## rhombohedral TlSr2IO6 [R3]
ML-DFT (r2SCAN) results
hole effective mass: 2.0 m_e

## amorphous Fe33Co55B12
ML-DFT (r2SCAN) results
remark: a learned potential made the glass; the modulus is about 15% above a fully relaxed glass's
tensile modulus: 164 GPa

## monoclinic NH4PTe2 [P21/c]
ML-r2SCAN+rVV10 results
K0: 17 GPa

## K9ScCo3Te6Se4 [F-43m]
ML-r2SCAN+rVV10 results
estimated band gap: 0.3 eV

## HfRh3 contact on Si (100)
ML-r2SCAN with HSE06 band edges results
remark: this method failed a lab check
n-type barrier height: 0.6 eV

## amorphous La-Te-Ge (17 at.% Te and 15 at.% Ge, balance La)
ML-r2SCAN+rVV10 results
remark: a learned potential made the glass
tensile modulus: 39 GPa

## orthorhombic Ba-Ca-Rh compound Ba5Ca2Rh3 [Cmc21]
ML-DFT (r2SCAN) results
estimated band gap: 0.0 eV

## Ac2InAlO6 [R-3], (10-14) surface
ML-r2SCAN+U results
E_vac − E_VBM: 6.1 eV